{"formula": "BPO4", "sg": "I-4", "case": "neutral O vacancy, O-rich", "xc": "ML-r²SCAN", "E_f [eV]": 5.03}